Within ML-r²SCAN, Pt2(BO3)I (P321) (evaluated at temperature T = 300 K) is found to have a median lifetime (heat carriers) of 16.8 ps. Sr2As2Se6 (P21/c) (evaluated at temperature T = 300 K) was studied in ML-r²SCAN+rVV10, where its median lifetime (heat carriers) equals 11.4 ps. MoN2 (P63/mmc) (at 300 K) was studied in ML-r²SCAN, where its median lifetime (heat carriers) equals 44 ps. AgCuZnSiS4 (I-4) (at 300 K) was studied in ML-r²SCAN, where its median lifetime (heat carriers) equals 26.0 ps. Dy3Cu3As4 (I-43d) (evaluated at temperature T = 300 K) was studied in ML-r²SCAN, where its median lifetime (heat carriers) equals 12.5 ps. Within ML-r²SCAN+rVV10, CuC8H16S4Br (I4) (at 300 K) is found to have a median lifetime (heat carriers) of 5.4 ps. Na10Be4O9 (P42/nmc) (evaluated at temperature T = 300 K) was studied in ML-r²SCAN, where its median lifetime (heat carriers) equals 5.1 ps. MoB2O6 (Ibam) (at 300 K) was studied in ML-r²SCAN, where its median lifetime (heat carriers) equals 3.85 ps. Within ML-r²SCAN+rVV10, NaGaTe2 (I-42d) (evaluated at temperature T = 300 K) is found to have a median lifetime (heat carriers) of 7.2 ps. Within ML-r²SCAN, NaNdO2 (R-3m) (at 300 K) is found to have a median lifetime (heat carriers) of 5.7 ps. Au3TaSSe3 (R3m) (evaluated at temperature T = 300 K) was studied in ML-r²SCAN, where its median lifetime (heat carriers) equals 31.2 ps. Within ML-r²SCAN, HoAuGe (F-43m) (evaluated at temperature T = 300 K) is found to have a median lifetime (heat carriers) of 29.6 ps. Within ML-r²SCAN, Co3Pd2O9 (P-1) (at 300 K) is found to have a median lifetime (heat carriers) of 24.0 ps. Within ML-r²SCAN, TlNbO4 (Cmc21) (evaluated at temperature T = 300 K) is found to have a median lifetime (heat carriers) of 2.16 ps. SiCr2O8 (P-3) (evaluated at temperature T = 300 K) was studied in ML-r²SCAN+U+rVV10, where its median lifetime (heat carriers) equals 4.6 ps. Mg2Ge5Sb8 (Cc) (at 300 K) was studied in ML-r²SCAN, where its median lifetime (heat carriers) equals 80 ps. Th2Zn4Si2Ge3N12 (C2) (evaluated at temperature T = 300 K) was studied in ML-r²SCAN, where its median lifetime (heat carriers) equals 36.8 ps. Within ML-r²SCAN+U, Cu2NiSiO5 (C2/m) (at 300 K) is found to have a median lifetime (heat carriers) of 14.5 ps. Within ML-r²SCAN, Sr4V2W3O17 (C2/c) (evaluated at temperature T = 300 K) is found to have a median lifetime (heat carriers) of 6.4 ps. SrMoP2O7 (P21/c) (at 300 K) was studied in ML-r²SCAN+U, where its median lifetime (heat carriers) equals 8.9 ps. Within ML-r²SCAN, CoSO4 (C2/c) (at 300 K) is found to have a median lifetime (heat carriers) of 5.2 ps. Within ML-r²SCAN+rVV10, Cd4S3Se (P-43m) (at 300 K) is found to have a median lifetime (heat carriers) of 64 ps. HoVWO6 (P-31c) (evaluated at temperature T = 300 K) was studied in ML-r²SCAN+U, where its median lifetime (heat carriers) equals 10.3 ps. Within ML-r²SCAN, Sr2CaWO6 (P21/c) (at 300 K) is found to have a median lifetime (heat carriers) of 8.4 ps.